Estimates, from a fitted model

Columns: ML-estimated maximum zone-centre phonon frequency [cm-1]; ML-estimated mean atomic volume [Å^3]; ML-estimated volume modulus [GPa]
GaTlO2 (R-3m): 660 15.6 74
DySiRh: 340 17.8 132
K4SnP2: 320 34 18.9
K3SeH: 730 28 19.0
Eu2Mn2O7: 660 11.3 205
RbSeCP: 1600 28 13.6
GdZn3As3: 240 21 63
Ba3Hf2ZrCo6S18: 410 21 49.3
Ta2Mn4S9: 400 19.4 55
Rb2KIn0.93La0.07F6: 500 19.0 34.2
Bi2Se2.07Te0.93: 160 30 42.0
EuPO3 (Pnma): 960 14.7 73
Tl6ZnCr2Se13: 310 27 27.5
Pb0.4Sn0.2As0.2In0.2Te: 100 31 37.5
GdAs2: 240 22 75
Cs2ZnSnSe4: 260 34 17.3